Estimates for ideal, clean interfaces

At the ML-predicted r2SCAN+rVV10 level, ScN (100) covered by Cu3TaSe4 (110) shows a work of separation (WoS) of 0.69 J m⁻².